Estimated by a model fitted to DFT

Q: What does surrogate r2SCAN+rVV10 give for P63/mmc Cd(10-10) on Cm InGa3N4(010) [wurtzite (11-20)] (remark: this method failed a lab check: work of separation)?
A: The work of interfacial separation is 1.27 J m-2.

Task: estimate the surrogate r2SCAN+rVV10 result for a ScAlN2(100) (Pmc2_1) [wurtzite (11-20)]/Ho2O2Se(01-11) (P-3m1) junction.
Answer: work of interfacial separation 1.76 J m-2

Task: estimate the surrogate r2SCAN+rVV10 result for a Ni2Si(101) (Pnma)/KSmS2(0001) (R-3m) junction (remark: this method failed a lab check: work of separation).
Answer: work of interfacial separation 0.42 J m-2

Task: estimate the surrogate r2SCAN+rVV10 result for P-6m2 MoC(10-10) on Pnma BaCu2S2(001) (remark: this method failed a lab check: work of separation).
Answer: work of interfacial separation 2.02 J m-2

Task: estimate the surrogate r2SCAN+rVV10 result for I-4 ZnAl2Se4(001) on P4mm BaTiO3(100).
Answer: work of interfacial separation 1.41 J m-2

Task: estimate the surrogate r2SCAN+rVV10 result for a Pd3S(001) (Cmcm)/Re(10-11) (P6_3/mmc) junction.
Answer: work of interfacial separation 3.98 J m-2

Task: estimate the surrogate r2SCAN+rVV10 result for a Ni3Si(110) (Pm-3m)/IrSi(010) (Pnma) junction.
Answer: work of interfacial separation 4.21 J m-2

Task: estimate the surrogate r2SCAN+rVV10 result for an AuSn(0001) (P6_3/mmc)/Y5Ge3(0001) (P6_3/mcm) junction.
Answer: work of interfacial separation 3.05 J m-2

Q: What does surrogate r2SCAN+rVV10 give for a NbN(100) (Fm-3m)/Gd2BiO2(103) (I4/mmm) junction?
A: The work of interfacial separation is 1.71 J m-2.

Q: What does surrogate r2SCAN+rVV10 give for Pm-3m MgPd(110) on P42/n Zr3Si(100)?
A: The work of interfacial separation is 2.64 J m-2.

Q: What does surrogate r2SCAN+rVV10 give for an In(101) (I4/mmm)/Bi2Se3(0001) (R-3m) junction (remark: this method failed a lab check: work of separation)?
A: The work of interfacial separation is 0.45 J m-2.

Q: What does surrogate r2SCAN+rVV10 give for an Au(100) (Fm-3m)/MnTe(10-10) (P6_3/mmc) junction (remark: this method failed a lab check: work of separation)?
A: The work of interfacial separation is 1.09 J m-2.

Task: estimate the surrogate r2SCAN+rVV10 result for a ScPt3(100) (Pm-3m)/Na(110) (Im-3m) junction.
Answer: work of interfacial separation 2.02 J m-2

Q: What does surrogate r2SCAN+rVV10 give for a Mg(10-11) (P6_3/mmc)/NdMg2(111) (Fd-3m) junction?
A: The work of interfacial separation is 1.64 J m-2.

Q: What does surrogate r2SCAN+rVV10 give for P-3m1 AgScSe2(10-12) on Fm-3m MgSe(100)?
A: The work of interfacial separation is 0.73 J m-2.

Q: What does surrogate r2SCAN+rVV10 give for an AlSb(110) (F-43m)/CaAgAs(10-10) (P-62m) junction?
A: The work of interfacial separation is 1.13 J m-2.

Task: estimate the surrogate r2SCAN+rVV10 result for a MgSe(100) (Fm-3m)/Pr2O2S(01-11) (P-3m1) junction.
Answer: work of interfacial separation 0.92 J m-2

Q: What does surrogate r2SCAN+rVV10 give for Pnma PtGe(001) on R-3m Sr2NI(11-20) (remark: this method failed a lab check: work of separation)?
A: The work of interfacial separation is 1.38 J m-2.

Task: estimate the surrogate r2SCAN+rVV10 result for a Pr(0001) (P6_3/mmc)/LaRh2(111) (Fd-3m) junction.
Answer: work of interfacial separation 2.53 J m-2

Q: What does surrogate r2SCAN+rVV10 give for R-3c Ga2O3(0001) on P-3m1 MgBe2N2(0001)?
A: The work of interfacial separation is 2.6 J m-2.

Task: estimate the surrogate r2SCAN+rVV10 result for a Nb3Te(110) (Pm-3n)/Cu6Sn5(001) (C2/c) junction.
Answer: work of interfacial separation 3.86 J m-2

Q: What does surrogate r2SCAN+rVV10 give for a Co2B(101) (I4/mcm)/AlAs(111)B (F-43m) junction (remark: this method failed a lab check: work of separation)?
A: The work of interfacial separation is 2.43 J m-2.

Task: estimate the surrogate r2SCAN+rVV10 result for a Pd(100) (Fm-3m)/LaH2(111) (Fm-3m) junction.
Answer: work of interfacial separation 3.48 J m-2

Q: What does surrogate r2SCAN+rVV10 give for P63mc GaN(11-20) on R-3m Al4C3(0001)?
A: The work of interfacial separation is 1.41 J m-2.

Q: What does surrogate r2SCAN+rVV10 give for P6/mmm YbSi2(10-11) on Amm2 KNbO3(010) (remark: this method failed a lab check: work of separation)?
A: The work of interfacial separation is 1.42 J m-2.

Q: What does surrogate r2SCAN+rVV10 give for a Ti4O5(100) (I4/m)/ScVO4(100) (I4_1/amd) junction (remark: this method failed a lab check: work of separation)?
A: The work of interfacial separation is 2.14 J m-2.

Q: What does surrogate r2SCAN+rVV10 give for an Au(100) (Fm-3m)/YF3(010) (Pnma) junction (remark: this method failed a lab check: work of separation)?
A: The work of interfacial separation is 0.38 J m-2.

Q: What does surrogate r2SCAN+rVV10 give for Pnma LaYO3(100) on Pna21 BiInO3(010)?
A: The work of interfacial separation is 2.16 J m-2.

Task: estimate the surrogate r2SCAN+rVV10 result for a TiSi2(001) (Fddd)/Ti2GaN(0001) (P6_3/mmc) junction.
Answer: work of interfacial separation 4.44 J m-2

Task: estimate the surrogate r2SCAN+rVV10 result for an In(101) (I4/mmm)/AlAs(100) (F-43m) junction (remark: this method failed a lab check: work of separation).
Answer: work of interfacial separation 1.07 J m-2

Task: estimate the surrogate r2SCAN+rVV10 result for a Ru7B3(11-20) (P6_3mc)/RbTbSe2(10-14) (R-3m) junction (remark: this method failed a lab check: work of separation).
Answer: work of interfacial separation 1.56 J m-2

Q: What does surrogate r2SCAN+rVV10 give for a Nb2B3(111) (Cmcm)/Cu(111) (Fm-3m) junction?
A: The work of interfacial separation is 3.1 J m-2.